Values estimated by a neural network (not calculations)

At the ML-r²SCAN with HSE06 band edges level, N on S's site in Ag3AsS4 (space group Pmn21) (remark: further charges may be stable) shows a (0/-) level relative to the valence band maximum of 0.59 eV. According to ML-r2SCAN meta-GGA, a Mn-on-Al substitution in AlN (space group P6$_3$mc) (remark: further charges may be stable) has a (0/-) level relative to the valence band maximum of 2.55 eV. According to ML-r²SCAN+rVV10 with HSE06 band edges, a Zn vacancy defect in ZnS$_2$ (space group P$\bar{3}$m1) (remark: further charges may be stable) has a (0/-) level relative to the valence band maximum of 0.17 eV. At the ML-HSE06 hybrid DFT level, a Nb-on-Ti substitution in Al$_4$TiO$_8$ (space group C2/m) (remark: further charges may be stable) shows a (0/-) level relative to the valence band maximum of 4.40 eV. At the ML-HSE06 hybrid DFT level, a Mo vacancy defect in MoFe$_2$Cl$_{12}$ (space group Pbcn) (remark: further charges may be stable) shows a (0/-) level relative to the valence band maximum of 1.49 eV. At the ML-r²SCAN with HSE06 band edges level, Fe on As's site in ZnAs (space group Pbca) (remark: further charges may be stable) shows a (0/-) level relative to the valence band maximum of 0.25 eV. At the ML-HSE06 hybrid DFT level, a Li-on-Ca substitution in pectolite (NaCa$_2$Si$_3$O$_8$(OH)) (remark: further charges may be stable) shows a (0/-) level relative to the valence band maximum of 1.11 eV. According to ML-HSE06 hybrid DFT, a N-on-O substitution in Li$_2$W$_2$O$_7$ (space group P$\bar{1}$) (remark: further charges may be stable) has a (0/-) level relative to the valence band maximum of 2.28 eV. At the ML-r²SCAN+rVV10 with HSE06 band edges level, a N-on-S substitution in GeS (space group Pnma) (remark: further charges may be stable) shows a (0/-) level relative to the valence band maximum of 0.23 eV. At the ML-DD-RSH-CAM level, an I-on-S substitution in GeIrS (space group P2$_1$) (remark: further charges may be stable) shows a (0/-) level relative to the valence band maximum of 1.13 eV. According to ML-r²SCAN with HSE06 band edges, an Ag vacancy defect in AgHg$_2$GaS$_4$ (space group I$\bar{4}$2m) (remark: further charges may be stable) has a (0/-) level relative to the valence band maximum of 0.06 eV. At the ML-r²SCAN with HSE06 band edges level, a N-on-S substitution in CuMg$_2$InS$_4$ (space group I$\bar{4}$2m) (remark: further charges may be stable) shows a (0/-) level relative to the valence band maximum of 1.09 eV. According to ML-DD-RSH-CAM, interstitial N in Y$_4$N$_2$Te$_3$ (space group Pnnm) (remark: further charges may be stable) has a (0/-) level relative to the valence band maximum of 0.85 eV. According to ML-DD-RSH-CAM, W on Nb's site in NbPSe4 (space group I222) (remark: further charges may be stable) has a (0/-) level relative to the valence band maximum of 1.35 eV. According to ML-r²SCAN with HSE06 band edges, interstitial As in luzonite-type Ga$_3$InAs$_4$ (remark: further charges may be stable) has a (0/-) level relative to the valence band maximum of 0.93 eV. According to ML-r²SCAN with HSE06 band edges, a Li-on-Mg substitution in Mg$_2$Ge (space group Fm$\bar{3}$m) (remark: further charges may be stable) has a (0/-) level relative to the valence band maximum of 0.02 eV. At the ML-r²SCAN with HSE06 band edges level, Ca vacancy in BaCaSn (space group Pnma) (remark: further charges may be stable) shows a (0/-) level relative to the valence band maximum of 0.02 eV. At the ML-HSE06 hybrid DFT level, an Ir-on-Si substitution in Ag$_2$ZnSiS$_4$ (space group Pmn2$_1$) (remark: further charges may be stable) shows a (0/-) level relative to the valence band maximum of 1.32 eV. According to ML-HSE06 hybrid DFT, a N-on-S substitution in kesterite Ag$_2$ZnSnS$_4$ (remark: further charges may be stable) has a (0/-) level relative to the valence band maximum of 0.64 eV. At the ML-r²SCAN+rVV10 with HSE06 band edges level, a Zr-on-Y substitution in YPSe$_3$S (space group P$\bar{1}$) (remark: further charges may be stable) shows a (0/-) level relative to the valence band maximum of 2.00 eV. According to ML-HSE06 hybrid DFT, Mg on In's site in AgInS2 (space group Pna21) (remark: further charges may be stable) has a (0/-) level relative to the valence band maximum of 0.06 eV. According to ML-HSE06 hybrid DFT, a Sc-on-Dy substitution in CsDy$_2$AsS$_2$ (space group I$\bar{4}$m2) (remark: further charges may be stable; 4f levels left out) has a (0/-) level relative to the valence band maximum of 1.62 eV. According to ML-HSE06 hybrid DFT, an Al-on-Ge substitution in Ge$_7$Si$_9$ (space group Pm) (remark: further charges may be stable) has a (0/-) level relative to the valence band maximum of 0.01 eV. According to ML-r²SCAN+rVV10 with HSE06 band edges, an Al-on-Sn substitution in ZrSnS$_3$ (space group Pnma) (remark: further charges may be stable) has a (0/-) level relative to the valence band maximum of 1.31 eV.